However they are worded, all statements below give machine-learned estimates of the named method's results, not calculations or measurements. Some random noise has been added.

We consider the Al3Sc(111)/rhombohedral trifluoride-type AlF3(01-12) junction incorporating 2.1 C atoms per square nanometre (remark: this method failed a lab check: a work of adhesion's change between two substrates), for which the surrogate r2SCAN+rVV10 relaxed film-substrate work of separation is about 0.84 J/m².
According to surrogate r2SCAN, the interfacial dopant segregation energy for the NiGe (MnP type)/SiGe(001) heterointerface hosting a single As atom replacing Si (remark: an idealized interface) equals about -0.76 eV.
The surrogate r2SCAN+rVV10 functional places the impurity-modified work of separation for a film of Bi(0001) on GaN(10-10) (wurtzite structure) with Zr at 2.3 atoms per nm² at the interface (remark: this method failed its lab check) at 1.40 J/m2.
For a complex of a single Fe interstitial and the S-on-O substitution at nearest-neighbour separation in HfO2 (Pca21) (remark: all defects neutral), we find the surrogate HSE06 pairwise binding energy to be 0.0 eV.
In the surrogate r2SCAN+rVV10 description of Ti-ended TiB2(0001) (aluminium diboride structure) covered first with S at an areal density of 4.2 nm^-2 and then with Al(001) (remark: this method has passed no lab check, and failed one on pairs that react), the work of separation is about 1.6 J/m2.
Entry for an interstitial B atom at the Si(001) face beneath a layer of ErAs (remark: an idealized interface): surrogate r2SCAN segregation energy per dopant atom = about -2.81 eV.
The predicted total binding energy for a dopant-vacancy complex of composition Se3InV in Si (remark: all defects neutral), using surrogate HSE06, is 9.6 eV.
For the nearest-neighbour configuration of substitutional Ga on the Ge site and the Na_i defect in SiGe, ordered as zinc blende (the real alloy is random), we find the surrogate HSE06 binding energy (neutral pair relative to its separate neutral parts, positive if bound) to be about 1.7 eV.
According to surrogate HSE06, the defect-pair binding energy (all species neutral, positive for attraction) for the nearest-neighbour configuration of the Co_i defect and a single H atom replacing O in LaAlO3 (R-3c) equals 2.87 eV.
According to surrogate r2SCAN, the best-site segregation energy (interface minus semiconductor interior) for an interstitial Cr atom at the Hf5Ge3 (Mn5Si3 type)/SiGe(110) interface (remark: an idealized interface) equals -1.7 eV.
The surrogate r2SCAN result for the relaxed work of separation (impurity left on the energetically preferred surface) of Pb(001) on TaN-ended ε-TaN-type TaN(11-21) with 14.3 atoms of H per square nanometre between them (remark: not checked against measurements) is 0.3 J/m².
For an overlayer of Ag(001) on tugarinovite-type WO2(111) with Si at 10.0 atoms per nm² at the buried interface (remark: this method has passed no lab check, and failed one on pairs that react), surrogate r2SCAN+rVV10 gives the relaxed separation work (lower of the values for leaving the impurity on the film or on the substrate) as 1.5 J/m2.
Within the surrogate r2SCAN approximation, the bulk-to-interface transfer energy (dopant energy at the best interface site minus that in the semiconductor) for substitutional C on the Si site at the ScRh3/Si(110) interface (remark: an idealized interface) takes the value -1.0 eV.
